{"compound": "PtAs₂ (100)/MgSiAs₂ (100) heterojunction", "method": "ML-r²SCAN+rVV10 with HSE06 band edges", "valence offset (film less substrate) [eV]": 0.26}
{"compound": "Imma Zn2SnO4(001) [spinel (100)] on F-43m GaAs(100)", "method": "ML-r²SCAN+rVV10 with HSE06 band edges", "valence offset (film less substrate) [eV]": -2.46}
{"compound": "CaSe (100)/LaGaO₃ (100) heterojunction", "method": "ML-r²SCAN+rVV10 with HSE06 band edges", "valence offset (film less substrate) [eV]": 2.62}
{"compound": "YAlO₃ (110)/Si (111) heterojunction", "method": "ML-r²SCAN+rVV10 with HSE06 band edges", "valence offset (film less substrate) [eV]": -4.32}
{"compound": "I41/a CaWO4(001) on R-3c AlF3(01-12)", "method": "ML-r²SCAN+rVV10 with HSE06 band edges", "valence offset (film less substrate) [eV]": 2.55}
{"compound": "Cmcm Gd3NbO7(111) on P-4m2 Ga2AsP(100) [zincblende (110)]", "method": "ML-r²SCAN+rVV10 with HSE06 band edges", "remark": "4f levels left out", "valence offset (film less substrate) [eV]": -2.82}
{"compound": "P (010)/ZnGeAs₂ (100) heterojunction", "method": "ML-r²SCAN+rVV10 with HSE06 band edges", "valence offset (film less substrate) [eV]": 0.25}
{"compound": "BiSe₂ (10-1)/AgAlSe₂ (101) heterojunction", "method": "ML-r²SCAN+rVV10 with HSE06 band edges", "valence offset (film less substrate) [eV]": 0.28}
{"compound": "Sr₃P₂O₈ (0001)/CuGaS₂ (110) heterojunction", "method": "ML-r²SCAN+rVV10 with HSE06 band edges", "valence offset (film less substrate) [eV]": -1.37}
{"compound": "Ta₂O₅ (100)/ZrOS (110) heterojunction", "method": "ML-r²SCAN+rVV10 with HSE06 band edges", "valence offset (film less substrate) [eV]": -1.88}
{"compound": "SiO₂ (001) [P4₁2₁2]/Ga₂AsP (112) [zincblende (110)] heterojunction, lattice match 3", "method": "ML-r²SCAN+rVV10 with HSE06 band edges", "valence offset (film less substrate) [eV]": -3.58}
{"compound": "Y₃Al₅O₁₂ (110)/Ag₂MoO₄ (111) heterojunction", "method": "ML-r²SCAN+rVV10 with HSE06 band edges", "valence offset (film less substrate) [eV]": -0.81}
{"compound": "Fm-3m CdF2(110) on F-43m TiPtSn(110)", "method": "ML-r²SCAN+rVV10 with HSE06 band edges", "valence offset (film less substrate) [eV]": -4.71}
{"compound": "Mg₄Ta₂O₉ (0001)/SnSe₂ (0001) heterojunction", "method": "ML-r²SCAN+rVV10 with HSE06 band edges", "valence offset (film less substrate) [eV]": 0.04}
{"compound": "P-3m1 MgI2(0001) on I-42d CdSnP2(110)", "method": "ML-r²SCAN+rVV10 with HSE06 band edges", "valence offset (film less substrate) [eV]": -1.41}
{"compound": "I4/mmm Sr4P2O(110) on R-3m RbLaO2(0001)", "method": "ML-r²SCAN+rVV10 with HSE06 band edges", "valence offset (film less substrate) [eV]": 2.20}